Please note that all values here are machine-learned estimates of the indicated method's results, not actual calculations or measurements. Some random noise has been added.

If surrogate HSE06 is used for the (Cr_i–Cl_Sb) defect complex in gallium(III) antimonide-I, the resulting binding energy (positive if they attract) (between neutral defects) is about 1.4 eV.
Estimated pair binding energy (positive = bound) for neutral defects for a vacancy on the P sublattice next to a Bi atom occupying a P lattice site (VP–BiP) in ZB InP (surrogate HSE06): 0.6 eV.
The table lists the surrogate HSE06 pair binding energy (neutral pair from neutral constituents, > 0 is attractive) for cobalt in an interstitial position paired with molybdenum in an interstitial position in monoclinic zirconia (P2<sub>1</sub>/c) as 0.42 eV.
The binding energy (neutral defects, positive means attraction) for Ge on Zn's site next to S on Te's site in ZnTe (F-43m), according to surrogate HSE06, is about 0.2 eV.
Checked the surrogate HSE06 pair binding energy (positive = bound) for neutral pair from neutral constituents for bromine substituting for oxygen next to carbon in an interstitial position in rhombohedral lanthanum aluminium oxide (R$\bar{3}$c) and got 2.6 eV.
Result for a nearest-neighbor Sr_Si–v_O pair in quartz (silicon dioxide) (#154), surrogate HSE06 level, pairing energy (neutral pair from neutral constituents, isolated defects minus complex): about 6.9 eV.
The surrogate HSE06 data give the E_b for neutral defects (energy cost of separating the pair) for a defect pair of a B atom occupying a Zr lattice site and an interstitial Mn atom in baddeleyite (ZrO2) as about 5.2 eV.
Surrogate HSE06 predicts the binding energy (positive if they attract) (between neutral defects) for the (Naᵢ + Hfᵢ) complex in wurtzite zinc(II) oxide (P6₃mc) to be about 0.63 eV.
In surrogate HSE06, the binding energy E$_{b}$ (positive = bound) for neutral defects associated with Co at an interstitial site neighboring C at an interstitial site in rutile TiO$_{2}$ is 0.9 eV.
The surrogate HSE06 result for the Eb (neutral pair from neutral constituents, positive means attraction) of a complex of substitutional molybdenum on the indium site and substitutional silicon on the oxygen site in cubic In₂O₃ is about -0.16 eV.
Here the association energy (energy released on pairing) for neutral pair from neutral constituents for the Ti–Na complex (Ti_i–Na_i) in monoclinic ZrO2 (P21/c) is given by surrogate HSE06 as about 0.5 eV.
If surrogate HSE06 is used for the v(Si)–In(Si) center in zircon-type HfSiO4, the resulting pairing energy for neutral pair from neutral constituents (energy cost of separating the pair) is about 1.9 eV.
Property: binding energy (positive if they attract) (between neutral defects); system: the Sc interstitial adjacent to P replacing Al in rhombohedral perovskite lanthanum aluminum oxide; surrogate HSE06 value: 2.0 eV.
As for the Si_S–Te_S pair in zinc blende ZnS, the pairing energy for neutral defects (positive = bound) with surrogate HSE06 comes out at about 1.0 eV.
